Estimates for ideal, clean interfaces

According to ML-predicted r2SCAN+rVV10, I41md NbP (001) on I4/mcm BaTe2 (112) (remark: this method failed a lab check: work of separation) has a work of separation of 2.26 J m-2. According to ML-predicted r2SCAN+rVV10, the scheelite-structured BaWO4 (001)–Fe (110) interface (remark: this method failed a lab check: a work of adhesion's change between two substrates) has a work of separation of 1.07 J m-2. According to ML-predicted r2SCAN+rVV10, Pm-3m ThRh3 (111) on P63/mmc Ti (0001) has a work of separation of 5.02 J m-2. At the ML-predicted r2SCAN+rVV10 level, P42/mnm IrO2 (100) on F-43m HoNiSb (110) (remark: this method failed a lab check: work of separation) shows a work of separation of 3.43 J m-2. According to ML-predicted r2SCAN+rVV10, I4/mmm HfH2(101) on I4/mmm TaNi2(001) has a work of separation of 3.46 J m-2. According to ML-predicted r2SCAN+rVV10, Im-3m Ta(110) on Fm-3m SrF2(111) (remark: this method failed a lab check: work of separation) has a work of separation of 0.73 J m-2. According to ML-predicted r2SCAN+rVV10, P6/mmm BaAg5(0001) on Pnma GeSe(100) (remark: this method failed a lab check: work of separation) has a work of separation of 0.91 J m-2. According to ML-predicted r2SCAN+rVV10, Na(110) on AlN(11−20) (wurtzite structure) (remark: this method failed its lab check) has a work of separation of 0.82 J m-2. According to ML-predicted r2SCAN+rVV10, P6/mmm ScB2 (10-11) on P-4m2 AlInP2 (112) [zincblende (110)] (remark: this method failed a lab check: work of separation) has a work of separation of 1.77 J m-2. According to ML-predicted r2SCAN+rVV10, Fm-3m Pt (110) on Cmcm InI (001) (remark: this method failed a lab check: work of separation) has a work of separation of 1.79 J m-2. At the ML-predicted r2SCAN+rVV10 level, P63/mmc Sr (0001) on P4/mbm Nb3Si2 (111) shows a work of separation of 1.88 J m-2. According to ML-predicted r2SCAN+rVV10, P-3m1 Ag2F (10-10) on Fm-3m PbS (110) (remark: this method failed a lab check: work of separation) has a work of separation of 0.91 J m-2.